Ag₂BeGeS₄ (I4̄, #82), Be-site vacancy; ML-HSE06 (remark: further charges may be stable); (0/-1) acceptor level above the valence band 0.7 eV
Cu₃Al(001)/Cs(100); ML-r²SCAN+rVV10 (remark: this method failed a lab check); work of interfacial separation 0.9 J m-2
Nb₄In₂AgS₁₀ (F4̄3m, #216); ML-r²SCAN; ρ(300 K) 242 μΩ-cm
ordered Sn₀.₅Ge₀.₅Te (0001) (R3̄m, #166), from the bulk band edges; ML-HSE06; ionization potential (IP) 4.0 eV
Ca₃GeO(121)/ThGe(100); ML-r²SCAN+rVV10 (remark: this method failed a lab check); work of interfacial separation 1.1 J m-2
LiGa₂TaO₆ (P3̄m1, #164); ML-HSE06; estimated E_gap 4.4 eV
Fe(110) contact to single-layer WSe₂; ML-r²SCAN+rVV10; work of separation without relaxation 1.2 J m-2
Pt (I4/mmm, #139), dilute-limit Cu incorporation; ML-r²SCAN; solution energy referenced to the solute's elemental chemical potential -0.4 eV
B₆H₈Cl₂O₄ (C2/c, #15); ML-r²SCAN+rVV10; E_form -0.9 eV/atom
Na₃Bi₃N₄ (I4̄2m, #121); ML-HSE06; estimated E_gap 0.3 eV
ordered GdZrONI₁.₅Br₀.₅ (Pmmn, #59); an ML model of an optimally tuned hybrid with spin-orbit coupling; estimated E_gap 3.1 eV
CoTe11Mo4Rh2Se4 (P3m1); ML-r²SCAN+rVV10; E_form -0.4 eV/atom